Compound, Symmetry, Theory, Remark, Result
Ba3LuRh2O9, P-3m1, ML-r2SCAN meta-GGA, -, ħω_p 1.37 eV
"Pd3Ti in contact with a-HfO2, interfacial oxygen 7 nm⁻²", -, ML-r2SCAN meta-GGA, a learned potential made the glass; this method failed a lab check, metal gate effective work function 5.21 eV